## amorphous Y84Si16 oxynitride with 50% N
ML-r2SCAN+rVV10 results
remark: a learned potential made the glass
density: 4.86 g/cm³

## RuAl(110) coating on Zr-terminated ZrB2(0001) (aluminium diboride type)
ML-r2SCAN+rVV10 results
remark: this method failed a lab check
work of separation: 4.76 J/m²

## tetragonal Rb3SiCl7 in P4/mbm
ML-DFT (r2SCAN) results
hole mass: 2.78 m_e

## amorphous Se87Sr13 oxide
an ML model of a learned potential results
density: 3.79 g/cm³

## orthorhombic beryllium cadmium telluride (BeCdTe2) in Pmc21, beryllium vacancy (V_Be) diffusion, ion charge: 2, path: the easiest
ML-HSE06 on a learned potential's paths results
migration barrier: 1.28 eV

## orthorhombic francium sodium aluminum phosphide (Fr2NaAlP2) in Ibam, antisite francium on the aluminum sublattice, in the growth that favours it most
ML-r2SCAN+rVV10 with HSE06 band edges results
remark: further charges may be stable
formation energy with Fermi level in mid gap: 2.67 eV

## fcc Ga, single yttrium impurity atom
ML-DFT (r2SCAN) results
heat of solution from its element: -1.38 eV

## orthorhombic hafnium magnesium zinc nitride (Hf2MgZnN4) in Pna21
ML-DFT (r2SCAN) results
electronic permittivity: 6.04

## Fm-3m Ni(110) on Fm-3m PbTe(100)
ML-r2SCAN+rVV10 with HSE06 band edges results
remark: this method failed a lab check
electron barrier: -0.22 eV

## tetragonal V2NiPdCu2Al2 in P-4m2
ML-DFT (r2SCAN) results
formation energy: -0.32 eV/atom

## tetragonal LuAl8In23B2P34 in P-42m, phosphorus vacancy
ML-hybrid DFT (HSE06) results
remark: further charges may be stable
transition level above valence band (0/-1): 1.38 eV

## orthorhombic Al2GaICl2F6 in Imm2
ML-TASK results
estimated band gap: 4.45 eV